Task: estimate the ML-r²SCAN+rVV10 shifted to the HSE06 gap result for cesium neodymium aluminum sulfide (Cs2NdAl3S7) (P-1, No. 2).
Answer: real part of the refractive index for E ∥ c at 589 nm 2.1

Task: estimate the ML-r²SCAN shifted to the HSE06 gap+SOC result for CsAlPo2 (C2/c).
Answer: real part of the refractive index for E ∥ c at 589 nm 2.9